Machine-learning estimates, not calculations

1. I-42d ZnGeAs2(100) on Pm-3m KMgH3(100): ML-predicted r2SCAN+rVV10 work of separation per unit area 0.9 J/m^2
2. Mg(10-10) covered by Hf3Ge(110): ML-predicted r2SCAN+rVV10 work of separation per unit area 2.4 J/m^2
3. RuP2(010) covered by MgAl2O4(111): ML-predicted r2SCAN+rVV10 work of separation per unit area 1.5 J/m^2
4. Fm-3m Au(111) on I41md NbP(001): ML-predicted r2SCAN+rVV10 work of separation per unit area 3.5 J/m^2
5. TiSi2(001) (C54 type)–Ca(001) interface: ML-predicted r2SCAN+rVV10 (remark: this method has passed no lab check, and failed one on pairs that react) interface separation energy 1.7 J/m^2
6. Fm-3m Pt(110) on Fd-3m ScNi2(110): ML-predicted r2SCAN+rVV10 work of separation per unit area 5.5 J/m^2
7. Pmc21 AlGaN2(100) [wurtzite (11-20)] on Pbca HfO2(010): ML-predicted r2SCAN+rVV10 work of separation per unit area 4.8 J/m^2
8. Ca(100) covered by HfMo2(110): ML-predicted r2SCAN+rVV10 work of separation per unit area 2.1 J/m^2
9. Ge(100) covered by MgGeAs2(100): ML-predicted r2SCAN+rVV10 work of separation per unit area 1.1 J/m^2
10. hexagonal MoTe2(0001) covered by Ti3InN(100): ML-predicted r2SCAN+rVV10 (remark: this method failed a lab check: work of separation) work of separation per unit area 1.1 J/m^2
11. cubic CsPbBr3(110) covered by RuO2(100): ML-predicted r2SCAN+rVV10 (remark: this method failed a lab check: work of separation) work of separation per unit area 0.5 J/m^2
12. RuAl(110) on V-ended V3Si(001) (A15 structure): ML-predicted r2SCAN+rVV10 (remark: this method has passed no lab check, and failed one on pairs that react) interface separation energy 4.2 J/m^2